K$_3$NbTe$_4$ (100) in I$\bar{4}$3m by ML-r2SCAN+rVV10 => ionisation energy 5.3 eV
inverse spinel magnesium ferrite (110) in Imma by ML-DFT-r2SCAN => ionisation energy 5.1 eV
Hg3Be4Te7 in C2, (210) surface by ML-DFT-r2SCAN => ionisation energy 5.4 eV
NaCa$_2$SbO (101) in P4/mmm by ML-r2SCAN+rVV10 => ionisation energy 2.5 eV
SiOSe (100) in P2$_1$/c by ML-DFT-r2SCAN => ionisation energy 6.6 eV
CaLaAsTe (102) in P4$_2$/mmc by ML-r2SCAN+rVV10 => ionisation energy 4.1 eV
ordered BiTe$_{0.5}$S$_{2.5}$ (100) in Cmcm by ML-r2SCAN+rVV10 => ionisation energy 5.6 eV
CsBa2TiO4F in I4/mcm, (101) surface by ML-DFT-r2SCAN => ionisation energy 4.7 eV
MgScF$_5$ (10$\bar{2}$) in P2$_1$/c by ML-r2SCAN+U => ionisation energy 9.6 eV
SrCd(CO$_3$)$_2$ (10$\bar{1}$4) in R$\bar{3}$ by ML-DFT-r2SCAN => ionisation energy 6.1 eV
MgBe$_2$Se$_3$ (100) in Cmc2$_1$ by ML-r2SCAN+rVV10 => ionisation energy 6.6 eV
InAgS2 in Pnma, (101) surface by ML-r2SCAN+rVV10 => ionisation energy 5.8 eV